Estimates for ideal, clean interfaces

compound  functional  remark  work of separation (WoS) [J/m^2]
SiO<sub>2</sub>(101) [I-42d] with a TiC(100) overlayer  ML-estimated r²SCAN+rVV10  this method failed a lab check: work of separation  1.52
P-3m1 HfTe2(0001) on R-3m Ti5Al2C3(0001)  ML-estimated r²SCAN+rVV10  -  1.89
ZrMo<sub>2</sub>(110) with a LaMg<sub>3</sub>(110) overlayer  ML-estimated r²SCAN+rVV10  -  2.95
CaWO<sub>4</sub>(101) with a Ti<sub>2</sub>GaN(0001) overlayer  ML-estimated r²SCAN+rVV10  this method failed a lab check: work of separation  1.55
Ba<sub>2</sub>SnO<sub>4</sub>(001) with a SrCl<sub>2</sub>(111) overlayer  ML-estimated r²SCAN+rVV10  -  0.29
SrS<sub>2</sub>(001) with a MoP<sub>2</sub>(010) overlayer  ML-estimated r²SCAN+rVV10  this method failed a lab check: work of separation  1.15
NiSi(001) with a HfH<sub>2</sub>(101) overlayer  ML-estimated r²SCAN+rVV10  -  2.85
P-6m2 InSe(0001) on I4/mmm La2O2Te(101)  ML-estimated r²SCAN+rVV10  -  0.37
SiSe<sub>2</sub>(010) with a PbZrO<sub>3</sub>(001) overlayer  ML-estimated r²SCAN+rVV10  -  0.47
CaI<sub>2</sub>(0001) with a Ru<sub>7</sub>B<sub>3</sub>(0001) overlayer  ML-estimated r²SCAN+rVV10  this method failed a lab check: work of separation  0.61
GaS(0001) with a Ta(110) overlayer  ML-estimated r²SCAN+rVV10  this method failed a lab check: work of separation  2.04
MoN(10-11) with a TaO<sub>2</sub>(101) overlayer  ML-estimated r²SCAN+rVV10  -  2.94
K<sub>2</sub>Te(111) with a ThP(100) overlayer  ML-estimated r²SCAN+rVV10  this method failed a lab check: work of separation  0.29
Pm-3m YbPd(111) on C2/m NbAs2(001)  ML-estimated r²SCAN+rVV10  -  3
BaSrTi<sub>2</sub>O<sub>6</sub>(110) [perovskite (100)] with a Zr<sub>3</sub>Te(110) overlayer  ML-estimated r²SCAN+rVV10  this method failed a lab check: work of separation  2.97
Tl(0001) with a PtSi(011) overlayer  ML-estimated r²SCAN+rVV10  -  1.37